Estimates from a network trained on simulations for materials that may not exist (not calculations)

amorphous Al$_{0.8}$Sc$_{0.2}$O$_{1.29}$N$_{0.14}$ in contact with AlGaAs$_{2}$ by ML-r2SCAN with hybrid band edges (remark: a learned potential made the glass; this method failed a lab check) => electron barrier 1.46 eV
amorphous Ge$_{0.6}$Y$_{0.4}$O$_{1.54}$P$_{0.17}$ in contact with SiGe by ML-r2SCAN with hybrid band edges (remark: a learned potential made the glass; this method failed a lab check) => electron barrier 1.71 eV
amorphous Lu$_{0.5}$Sc$_{0.5}$O$_{1.09}$N$_{0.27}$ in contact with 4H-SiC by ML-r2SCAN with hybrid band edges (remark: a learned potential made the glass; this method failed a lab check) => electron barrier 0.13 eV
amorphous GeZnO$_{3}$ in contact with GaN by ML-r2SCAN with hybrid band edges (remark: a learned potential made the glass; this method failed a lab check) => electron barrier 0.49 eV